Estimated by a model fitted to DFT

zinc-blende GaSb, Mn interstitial [+2] | surrogate HSE06 | kinetic barrier to long-range diffusion 0.59 eV
AlN in P63mc, migration of interstitial Ta, wurtzite, charge +1 | estimated HSE06 | rate-limiting migration barrier 1.79 eV
ZnTe in F-43m, carbon migration by the interstitial mechanism, zinc-blende, charge -2 | ML-estimated HSE06 | migration barrier 0.99 eV
2H-MoS2 in P63/mmc, nearest-neighbour pair of Se occupying one S site and Ga at a site normally held by S | surrogate HSE06 (remark: shallow levels aren't counted) | thermodynamic +1/0 level above the valence band 0.29 eV
CaF2, substitutional N on the F sublattice diffusing with a F vacancy, q = +1, fluorite-type | ML-r2SCAN | activation energy for migration 1.24 eV
beta-Si3N4, nearest-neighbour pair of the Be_i defect and the Be-on-Si substitution | ML-estimated HSE06 (remark: shallow levels aren't counted) | thermodynamic 0/-2 level above the valence band 5.05 eV
monoclinic ZrO2, nearest-neighbour pair of one N atom in place of a host O atom and W substituting for Zr | ML-estimated HSE06 | energy gain upon N_O(-1) + W_Zr(+1) → N_O–W_Zr(0) 0.75 eV
GeO2 in P42/mnm, Fe_Ge-V_Ge pair in charge state 0, rutile | ML-estimated r2SCAN | activation energy for migration 3.19 eV